# Output of a DFT surrogate for materials that may not exist (not simulated directly)

amorphous La$_2$O$_3$/Ta$_2$O$_5$-doped SiO$_2$ (13.3 mol% La$_2$O$_3$ and 7.2 mol% Ta$_2$O$_5$) / ML-r²SCAN (remark: a learned potential made the glass) / estimated gap with tail states: 4.3 eV
a-Te$_{58}$Sb$_{22}$Ge$_{20}$ / ML-HSE06 (remark: a learned potential made the glass) / estimated gap without tail states: 1.2 eV
a-Se$_{46}$Si$_{32}$Te$_{16}$Sb$_6$ / ML-r2SCAN+D3 (remark: a learned potential made the glass) / estimated gap without tail states: 1.9 eV
amorphous Al48La33Si19 oxynitride with 14% N / ML-r²SCAN (remark: a learned potential made the glass) / estimated gap with tail states: 3.4 eV
a-Si$_{0.85}$Mg$_{0.15}$O$_{0.98}$N$_{0.58}$ / ML-r²SCAN (remark: a learned potential made the glass) / estimated gap with tail states: 3.5 eV
a-Se$_{48}$S$_{31}$Al$_{14}$Ge$_7$ / ML-HSE06 (remark: a learned potential made the glass) / estimated gap without tail states: 2.3 eV
amorphous As72Al28 oxide / ML-r²SCAN (remark: a learned potential made the glass) / estimated gap with tail states: 3.5 eV
a-Se$_{76}$Ge$_{19}$Si$_5$ / ML-HSE06 (remark: a learned potential made the glass) / estimated gap without tail states: 2.4 eV
a-Se$_{71}$As$_{17}$Ga$_{12}$ / ML-r2SCAN+D3 (remark: a learned potential made the glass) / estimated gap without tail states: 1.4 eV
a-Se$_{51}$Ge$_{44}$Sb$_5$ / ML-r2SCAN+D3 (remark: a learned potential made the glass) / estimated gap without tail states: 1.5 eV
a-SiO$_2$-SrO-Al$_2$O$_3$-TiO$_2$ (34.7 mol% SrO, 10.5 mol% TiO$_2$ and 5.3 mol% Al$_2$O$_3$, balance SiO$_2$) / ML-HSE06 (remark: a learned potential made the glass) / estimated gap with tail states: 4.8 eV
a-Al$_{0.56}$Te$_{0.37}$Y$_{0.07}$O$_{1.1}$N$_{0.39}$ / ML-r²SCAN (remark: a learned potential made the glass) / estimated gap with tail states: 2.3 eV
a-Se$_{33}$As$_{30}$S$_{27}$Ge$_{10}$ / ML-r2SCAN+D3 (remark: a learned potential made the glass) / estimated gap without tail states: 1.9 eV
a-As$_{60}$S$_{18}$Sb$_{14}$Ge$_8$ / ML-HSE06 (remark: a learned potential made the glass) / estimated gap without tail states: 1.6 eV
amorphous Si61Al35Sr4 oxide / ML-HSE06 (remark: a learned potential made the glass) / estimated gap with tail states: 5.8 eV
a-S$_{63}$Si$_{27}$Ge$_{10}$ / ML-r2SCAN+D3 (remark: a learned potential made the glass) / estimated gap without tail states: 2.7 eV
a-Si$_{0.84}$Sc$_{0.16}$O$_{1.47}$N$_{0.3}$ / ML-HSE06 (remark: a learned potential made the glass) / estimated gap with tail states: 4.7 eV
a-Si$_{0.77}$Ta$_{0.23}$O$_{1.87}$N$_{0.16}$ / ML-r²SCAN (remark: a learned potential made the glass) / estimated gap with tail states: 3.1 eV
a-Si$_{0.65}$Mg$_{0.21}$Sc$_{0.14}$O$_{1.38}$N$_{0.23}$ / ML-HSE06 (remark: a learned potential made the glass) / estimated gap with tail states: 4.7 eV
a-Al$_2$O$_3$-SrO (46.2 mol% SrO, balance Al$_2$O$_3$) / ML-r²SCAN (remark: a learned potential made the glass) / estimated gap with tail states: 3.9 eV
a-SiO$_2$-Al$_2$O$_3$-TiO$_2$ (28.2 mol% Al$_2$O$_3$ and 11.5 mol% TiO$_2$, balance SiO$_2$) / ML-HSE06 (remark: a learned potential made the glass) / estimated gap with tail states: 4.5 eV
amorphous Si66Al28Ti6 oxynitride with 9% N / ML-r²SCAN (remark: a learned potential made the glass) / estimated gap with tail states: 2.7 eV
a-Se$_{31}$Sb$_{24}$Te$_{23}$Ge$_{22}$ / ML-HSE06 (remark: a learned potential made the glass) / estimated gap without tail states: 1.5 eV
a-Te$_{53}$Ge$_{28}$Si$_7$Ga$_6$Se$_6$ / ML-r2SCAN+D3 (remark: a learned potential made the glass) / estimated gap without tail states: 1.1 eV
a-Se$_{48}$Sb$_{25}$Ge$_{17}$Al$_{10}$ / ML-r2SCAN+D3 (remark: a learned potential made the glass) / estimated gap without tail states: 1.4 eV
a-Te$_{57}$Sb$_{30}$Si$_8$Ga$_5$ / ML-HSE06 (remark: a learned potential made the glass) / estimated gap without tail states: 1.4 eV
amorphous As58La42 oxide / ML-r²SCAN (remark: a learned potential made the glass) / estimated gap with tail states: 3.8 eV
a-Se$_{60}$S$_{17}$Ge$_{13}$Sb$_{10}$ / ML-r2SCAN+D3 (remark: a learned potential made the glass) / estimated gap without tail states: 1.7 eV
amorphous Ge26Si22Sb4Te39Se9 / ML-HSE06 (remark: a learned potential made the glass) / estimated gap without tail states: 1.5 eV
a-Si$_{0.89}$Al$_{0.11}$O$_{1.25}$N$_{0.46}$ / ML-HSE06 (remark: a learned potential made the glass) / estimated gap with tail states: 4.9 eV
amorphous Sb61Al39 oxynitride with 30% N / ML-HSE06 (remark: a learned potential made the glass) / estimated gap with tail states: 2.9 eV
a-Se$_{49}$Sb$_{33}$Ga$_{18}$ / ML-HSE06 (remark: a learned potential made the glass) / estimated gap without tail states: 1.7 eV